Machine-learning estimates, not calculations

trigonal PtSe₂(0001) with an orthorhombic BaPd(010) overlayer by ML-predicted r2SCAN+rVV10 -> ideal work of separation 1.04 J/m2
cubic Pt(110) with a tetragonal TaAs(101) overlayer by ML-predicted r2SCAN+rVV10 -> ideal work of separation 4.05 J/m2
rhombohedral MgCN₂(011̄2) with a cubic LiTl(110) overlayer by ML-predicted r2SCAN+rVV10 (remark: this method failed a lab check: work of separation) -> ideal work of separation 0.55 J/m2
Fm-3m NbC(100) on P42/mnm IrO2(110) by ML-predicted r2SCAN+rVV10 -> ideal work of separation 2.52 J/m2